Estimated by a model fitted to DFT

Task: estimate the estimated r2SCAN meta-GGA result for Sn migration by the vacancy mechanism in CoSi2 [Fm-3m] (fluorite-type, on Si's site, paired with a vacancy of Si).
Answer: migration barrier 2.16 eV

Task: estimate the ML-r2SCAN meta-GGA result for Zn$_{\mathrm{i}}$ migration in gallium nitride (GaN) [P6$_{3}$mc] (wurtzite, charge state 0).
Answer: migration barrier 0.84 eV

Task: estimate the surrogate r2SCAN meta-GGA result for C$_{\mathrm{i}}$ migration in silicon (Si) [Fd$\bar{3}$m] (diamond-cubic, charge state -2).
Answer: migration barrier 0.66 eV

Q: What does ML-estimated HSE06 hybrid DFT give for S$_{\mathrm{i}}$ migration in silicon carbide (SiC) [P6$_{3}$mc] (4H, charge state -2)?
A: The migration barrier is 1.69 eV.